Machine-learning estimates, not calculations

At the surrogate HSE06 level, Mo_Ga-Cr_i in beta-gallium oxide in C2/m shows a binding energy of the complex (neutral pair from neutral constituents, positive = bound) of 0.54 eV. According to estimated HSE06, Mg_W-Si_S in tungstenite (tungsten disulfide) in P6_3/mmc has a binding energy of the complex (Mg_W[2-] + Si_S[-] -> (Mg_W-Si_S)[3-], positive = bound) of -0.25 eV. According to surrogate HSE06, Cd_Ce-O_i in ceria (CeO2) has a binding energy of the complex (Cd_Ce[2-] + O_i[0] -> (Cd_Ce-O_i)[2-], positive = bound) of 0.49 eV. At the ML-predicted HSE06 level, Sc_Zr-O_i in monoclinic zirconia shows a binding energy of the complex (Fermi level at the host's own trapped hole's level, positive = bound) of 0.25 eV. According to surrogate HSE06, Ga_Ge-C_i in germanium has a binding energy of the complex (Ga_Ge[-] + C_i[+] -> (Ga_Ge-C_i)[0], positive = bound) of 0.71 eV. At the ML-estimated HSE06 level, C_Si-O_Si in silicon shows a binding energy of the complex (neutral pair from neutral constituents, positive = bound) of 1.15 eV. At the surrogate HSE06 level, Hf_Ti-N_i in antiferrodistortive strontium titanate shows a binding energy of the complex (Hf_Ti[0] + N_i[2+] -> (Hf_Ti-N_i)[2+], positive = bound) of -0.06 eV. According to ML-predicted HSE06, C_Ga-F_N in gallium nitride has a binding energy of the complex (E_F = E_v + E_g/2, positive = bound) of 0.68 eV.